* Ga₀.₆₈₇₅In₀.₃₁₂₅P/Sn₀.₀₆₂₅Si₀.₉₃₇₅ heterojunction, coherently strained to (110)-oriented In₀.₆₈₇₅Al₀.₃₁₂₅P: ML-HSE06 + SOC (remark: this method failed a lab check) hole barrier from In₀.₃₁₂₅Ga₀.₆₈₇₅P into Si₀.₉₃₇₅Sn₀.₀₆₂₅ -0.37 eV
* double perovskite Sr₂LuBiO₆: ML-DD-r2SCANH with spin-orbit coupling predicted energy band gap 4.45 eV
* 1L-ZrSe₂/copper(110) interface: ML-r2SCAN+rVV10 work of adhesion W_adh for rigid separation 1.13 J/m2
* Sc₂AlAg₃ (R-3m, rhombohedral): ML-r2SCAN meta-GGA room-temperature resistivity 24.0 micro-ohm cm
* NaTaWO₆ (Imma, orthorhombic): ML-HSE06 hybrid DFT (remark: without LO-TO splitting) ω_max(Γ) 1022 cm^-1
* AlP/GaAs0.375P0.625 on Ge(001): ML-HSE06 + SOC (remark: this method failed a lab check) electron barrier from AlP into GaAs₀.₃₇₅P₀.₆₂₅ 0.51 eV
* Cs2Er2B2WO10 (P21/c), at 300 K: ML-r2SCAN meta-GGA lattice thermal conductivity without isotope scattering 1.56 W/mK
* Y5PS4 (I4/m): ML-GGA-PBEsol room-temperature resistivity 18.3 micro-ohm cm
* Ga₀.₁₂₅In₀.₈₇₅As/Ga₀.₀₆₂₅Al₀.₉₃₇₅Sb heterojunction, coherently strained to (001)-oriented InP: ML-HSE06 + SOC (remark: this method failed a lab check) electron barrier from In₀.₈₇₅Ga₀.₁₂₅As into Al₀.₉₃₇₅Ga₀.₀₆₂₅Sb 1.02 eV
* ruthenium aluminide (110) coating on sodium tantalate (001): ML-r2SCAN+rVV10 with HSE06 band edges E_c − E_F at the interface 0.34 eV
* (013)-oriented ordered Ba₂Zn₀.₅Cd₀.₅Se₃ surface (Pnma, orthorhombic), from the bulk band edges: ML-r2SCAN+rVV10 IP 4.59 eV
* In₄GeS₄ (Pa-3, cubic), Ir at the Ge position (Ir(Ge)): an ML model of the study of a defect (r2SCAN, against HSE06's band edges, with one trapped carrier's self-interaction removed) (remark: further charges may be stable) mid-gap defect formation energy in the most favourable chemical-potential limit 2.99 eV
* KSb₀.₅Ta₀.₅O₃/La₀.₅Y₀.₅Al₀.₂₅Sc₀.₇₅O₃ heterojunction, coherently strained to (001)-oriented SrTiO₃: an ML model of a dielectric-dependent hybrid + SOC (remark: this method failed a lab check) hole barrier from KTa₀.₅Sb₀.₅O₃ into La₀.₅Y₀.₅Al₀.₂₅Sc₀.₇₅O₃ -0.65 eV
* ThAs (P4/nmm, tetragonal): ML-r2SCAN meta-GGA room-temperature resistivity 24.7 micro-ohm cm
* orthorhombic Y₃GaO₆(110) on tetragonal thulium oxyiodide (001): ML-r2SCAN+rVV10 (remark: this method failed a lab check) separation work 0.33 J/m2
* SrPdWO6 (Pca21), (010) surface, from the bulk band edges: ML-HSE06 hybrid DFT IP 7.50 eV